# Learned estimates of DFT results

the Lu10Ge7(10-11) surface (space group P-31m) was studied in ML-r2SCAN, where its mean tensile surface stress (τ11 + τ22)/2 equals 0.8 N/m.
The (011) surface of Ca2SnSe3 (space group Immm) was studied in ML-r2SCAN+rVV10, where its mean tensile surface stress (τ11 + τ22)/2 equals 0.3 N/m.
the Ga2Sn2O5(010) surface (space group Ccc2) was studied in ML-r2SCAN+rVV10, where its mean tensile surface stress (τ11 + τ22)/2 equals 0.0 N/m.
the Hf9Zr3In4C4(001) surface (space group Pmma) was studied in ML-r2SCAN, where its mean tensile surface stress (τ11 + τ22)/2 equals 1.5 N/m.